Crystal & Symmetry & Method & Interband ε2 (0.5 eV) \\
\hline
Cu$_2$Ga$_3$EuBaSi$_3$ & C2 & ML-r²SCAN & 43.8 \\
Hf2ZrAlN & P4/mmm & ML-r²SCAN & 49 \\
ScPaAg$_3$Ge$_2$Ru$_2$ & I4/mmm & ML-r²SCAN & 38.8 \\
Ru$_4$MnTa$_5$ & P4/mmm & ML-r²SCAN & 69 \\
CuBa$_4$ & I4/m & ML-r²SCAN & 46 \\
La2Pd5Sn2 & P4/mmm & ML-r²SCAN & 49 \\
Cu$_3$Ga$_4$Al$_8$ & I4/mmm & ML-r²SCAN & 156 \\
Zn$_3$Zr$_2$Y$_3$ & Immm & ML-r²SCAN & 53 \\
Mn8Pt7Be & I4/mmm & ML-r²SCAN & 23.3 \\
Ni5Cu & Cmmm & ML-r²SCAN & 78 \\
CoCr$_2$Ta$_3$ & P4/mmm & ML-r²SCAN & 55 \\
Sn$_2$CuBTe$_4$ & P2/m & ML-r2SCAN+rVV10 & 16.3 \\
Ru$_4$Pt$_3$Ca$_2$Ge & P-4m2 & ML-r²SCAN & 67 \\
SnCr$_3$N & I4/mcm & ML-r²SCAN & 44.0 \\
AuYO & P4/nmm & ML-r²SCAN & 4.8 \\
Be$_{13}$Ba & P-6 & ML-r²SCAN & 44.2 \\
Ru$_4$IrSc$_3$ & I4/mmm & ML-r²SCAN & 91 \\
Sc$_{13}$Ge$_{16}$ & Cmcm & ML-r²SCAN & 60 \\
HfZrClPd & P4mm & ML-r²SCAN & 28.3 \\
Pd$_3$Ba$_4$ & I-43d & ML-r²SCAN & 36.3 \\
TaNi9HO16 & Pmmm & ML-r2SCAN+U & 14.5 \\
Co$_4$In$_3$Nb$_3$TaZr & P2/m & ML-r²SCAN & 43.1 \\
Zn$_{15}$Mg$_2$Ba$_2$ & R-3m & ML-r²SCAN & 127 \\
Si6CoNb2 & Ibam & ML-r²SCAN & 35.2 \\
Mg$_2$B$_5$ & C2/c & ML-r²SCAN & 28.6 \\
Mg$_2$PGe & Amm2 & ML-r²SCAN & 4.18 \\
Ga$_6$Al$_2$ScTh$_3$Hf$_4$ & P3m1 & ML-r²SCAN & 53 \\
Al$_6$AgY & P4/mmm & ML-r²SCAN & 64 \\
Cr$_2$InSe$_4$ & Fd-3m & ML-r²SCAN & 13.3 \\
Rh$_2$RuSc$_3$Ge$_3$ & Amm2 & ML-r²SCAN & 16.7 \\
YIrPdV2 & P4/nmm & ML-r²SCAN & 63 \\
V$_2$SrBaO$_6$ & P6$_3$/mmc & ML-r²SCAN & 10.1 \\